Estimates from a network trained on simulations for materials that may not exist (not simulated directly)

[ML-r2SCAN+rVV10] monoclinic Sr2O3 in P21/c, no. 14: bulk modulus = 87 GPa
[ML-r2SCAN with HSE06 band edges] RbTmO2 in R-3m, Ca on Tm's site, in the growth that favours it most (remark: further charges may be stable): formation energy with the Fermi level at midgap = -0.58 eV
[ML-r²SCAN] monoclinic Ba3Sr3V2Bi4Sb3O24 in Cc, no. 9: heat of formation = -2.29 eV/atom
[ML-r²SCAN] amorphous Bi18Ge33Te7Se42 (remark: a learned potential made the glass): static dielectric constant ε0 = 24.2
[ML-r2SCAN+rVV10 with HSE06 band edges] HgI2(001)/ScAlO3(100) interface, coincidence cell 2: valence band discontinuity ΔEv (positive if higher in HgI2) = 1.53 eV
[ML-r2SCAN+rVV10] MnPt(101) grown on Cu3Al(100) (remark: this method failed a lab check): interface separation energy = 3.58 J/m^2
[ML-r2SCAN+rVV10] amorphous 72.6SnO2·27.4In2O3 (remark: a learned potential made the glass): formation energy = -1.76 eV/atom
[ML-r²SCAN] cubic Al in Fm-3m, no. 225, isolated Ir solute atom: solution enthalpy referenced to the pure solute element = -2.21 eV
[ML-r²SCAN] tetragonal SrCaZn2F8(100) surface in I-4, no. 82: E_surf = 0.61 J/m^2
[ML-r²SCAN] TiZn2–3C-SiC(001) interface: interfacial energy = 1.74 J/m^2
[ML-r2SCAN+rVV10] bilayer Cr2S5 (remark: this method failed a lab check): separation work = 0.398 J/m^2
[ML-r²SCAN] orthorhombic La6In2ON(011) surface in C2221, no. 20: work function Φ = 2.75 eV
[ML-r2SCAN with HSE06 band edges] W5Si3 on Si(110), with segregated In (remark: this method failed a lab check): barrier height ΦBn = 0.55 eV
[ML-r²SCAN] orthorhombic BaSrGa4O8 in Imm2, no. 44: bulk modulus = 89 GPa
[ML-r2SCAN+D3] amorphous Ge22Sb24Te54 (remark: a learned potential made the glass): formation energy = 0.02 eV/atom
[ML-r²SCAN] monoclinic Ge2Sb4Te5S11 in Cm, no. 8, temperature: 300: Tr(κL)/3 of the isotopically pure material at 300 K (BTE, r2SCAN functional) = 0.63 W m-1 K-1
[ML-r2SCAN+rVV10] SmYMg3Zn3Rh4 in P4mm: heat of formation = -0.55 eV/atom
[ML-DD-r2SCANH with spin-orbit coupling] Sr2GeO4 in Cmce: predicted Eg = 6.14 eV
[ML-r²SCAN] monoclinic Li3Ta3Cu6O10 in P2/c, no. 13: heat of formation = -1.96 eV/atom
[ML-r²SCAN] monoclinic TiV5C3(001) surface in C2/m, no. 12: work function Φ = 3.91 eV
[ML-HSE06 with spin–orbit coupling] SiGe (Ge fraction 0.9375)/Ge interface, strained to Ge (001) (remark: this method failed a lab check): valence band discontinuity ΔEv (positive if higher in Si0.0625Ge0.9375) = -0.04 eV
[ML-r2SCAN+rVV10] tetragonal Hf3Cu12GeTe12I4 in P4/nmm, no. 129: hole effective mass mp* = 0.62 m0
[an ML model of the study of adsorption in HSE06+D4 (starting from r2SCAN+rVV10's structures)] ScPd2In in Fm-3m, (110) surface: HSE06+D4 adsorption energy of sulfur = -2.27 eV
[ML-HSE] Ag2CdGeS4 in Pmn21, In on Cd's site (remark: further charges may be stable): (+/0) thermodynamic transition level above the valence band edge = 1.72 eV